Surrogate-model predictions for possibly hypothetical materials:

ML-r2SCAN+rVV10 run on NaSnHgBi (P42/mmc) finished: density = 8.31 g/cm³
ML-DFT-r2SCAN run on Sr₃MgTa₂O₉ (strontium magnesium tantalate) (P3̄m1, trigonal) finished: zero point energy = 59.6 meV/atom
ML-DFT-r2SCAN run on BLaPd₂Ru (I4mm, tetragonal) finished: reflectance (650 nm) = 53.6 %
ML-DFT-r2SCAN run on Ag₅B₁₀CuO₂₄Sc₃Tm (Fdd2, orthorhombic) finished: strongest infrared line's intensity = 5619 km/mol
ML-DFT-r2SCAN run on Pd8Zn4Mg (C2/m) finished: resistivity times mean free path = 14.0 ×10⁻¹⁶ Ω m²
ML-DFT-HSE06 run on CsO₅STa (Pm, monoclinic) finished: predicted band gap with spin-orbit coupling = 4.23 eV
ML-r2SCAN+U+rVV10 shifted to the HSE06 gap run on AlCs₅O₄ (P2₁/c, monoclinic) finished: onset of direct absorption at 1 per μm = 3.86 eV
ML-r2SCAN and r2SCAN+rVV10 run on AgAsBa (P6₃/mmc, hexagonal) finished: reflectance below the gap = 0.315